Estimates, from a fitted model

# ML-estimated highest optical phonon frequency [THz]; ML-estimated bulk modulus [GPa]; ML-estimated volume per atom [Å^3]; ML-estimated shear modulus [GPa]
Pt₂As₂S₇ | 12, 24.1, 21, 18
Rb6Fe2SiF16 | 20, 33.6, 16.5, 16
LuInO3 | 19, 172, 13.6, 68
La₀.₉₉Ho₀.₀₁MnO₃ | 18, 126, 12.1, 67
Lu(OH)₃ | 110, 76, 8.5, 36
Li3SbO3 | 22, 41.3, 12.4, 26
Y3Ag2Sb2As3S16 | 12, 39.2, 23, 20
Li₂TeCuPbO₅ | 23, 49.1, 13.7, 26
NaO2Br | 22, 24.9, 16.3, 12
V5SiO2 | 18, 217, 11.3, 110
Rb₂AgP | 9.0, 20.6, 31, 9
As₀.₈₅P₀.₁₅ | 11, 34.7, 22, 24
NaSi₂ | 14, 42.7, 21, 20
La₂ZnSnO₆ | 20, 152, 13.1, 63
Cu₂SnPt₂ | 6.9, 164, 14.9, 53
Cs2CaS2O8 | 35, 32.6, 17.3, 17